# Neural-network predictions

cadmium(II) chloride [P4₂/mnm] by ML-r2SCAN+rVV10 => CBM effective mass 0.34 mₑ
Cs₃SrBiZrTe₃ [P2₁/c], Cs-site Ba by ML-DFT-HSE06 (remark: further charges may be stable) => trap level E_t − E_v (+/0) 1.76 eV
Mo(110)/SiC(11−20) (4H structure) by ML-r2SCAN+rVV10 with HSE06 band edges => Schottky barrier Φ_n 1.40 eV
cubic TaRuSb(110)/hexagonal MoTe₂(0001) interface by ML-r2SCAN+rVV10 (remark: this method failed a lab check) => interfacial work of separation 0.95 J m-2
LaRh2Zn3 [P6/mmm] by ML-DFT-r2SCAN => unscreened plasma frequency 4.48 eV
bilayer SbPO₄ by ML-r2SCAN+rVV10 (remark: this method failed a lab check) => work of adhesion 0.381 J m-2
PtS2O5 [C2/c] by ML-r2SCAN+rVV10 => modulus of elasticity in shear 12.9 GPa
rhombohedral B₆P(01-12)/cubic Ho₂O₃(110) interface by ML-r2SCAN+rVV10 with HSE06 band edges (remark: 4f levels left out) => barrier height for holes going from B₆P to Ho₂O₃ 2.45 eV